Surrogate-model predictions

Formula & Functional & Work of separation (WoS) [J/m²] \\
\hline
Im-3m V(100) on P-6m2 MoP(10-10) & ML-r2SCAN+rVV10 & 4.3 \\
Cmcm ZrSi(010) on Fd-3m SrPd2(100) & ML-r2SCAN+rVV10 & 3 \\
Mg(10-11) [P6_3/mmc] with a CoGa3(001) [P4_2/mnm] overlayer & ML-r2SCAN+rVV10 & 2.3 \\
BeSe(110) [F-43m] with a Li2CeP2(0001) [P-3m1] overlayer & ML-r2SCAN+rVV10 & 0.4 \\